To the reader: each result here is what a machine-learned model estimates the named functional would give, not a calculation or measurement. Some random noise has been added.

Here the relaxed interfacial work of separation for a layer of Sn(100) on a substrate of C49-type TiSi2(010) with F at a coverage of 0.38 ML sandwiched between them (remark: this method has passed no lab check, and failed one on pairs that react) is given by ML-estimated r2SCAN+rVV10 as 0.8 J/m2.
ML-estimated r2SCAN | baddeleyite-type HfO2(001) coated with W(110), with 8.8 atoms of Cl per square nanometre at the boundary (remark: not checked against measurements) | relaxed work of separation (cost per unit area of detaching the film, with the impurity on the more favourable face) | about 0.2 J/m2
If you need the relaxed work of adhesion for the NiAl(110)/ReB2(10-10) (rhenium diboride structure) boundary decorated with N at a coverage of 0.19 ML (remark: not checked against measurements), ML-estimated r2SCAN gives about 2.83 J/m2.
Going by ML-estimated r2SCAN, the relaxed interfacial work of separation for the interface between Ag(111) and β-YF3-type YF3(001) containing 0.58 ML of C (remark: not checked against measurements) should be 0.3 J/m2.
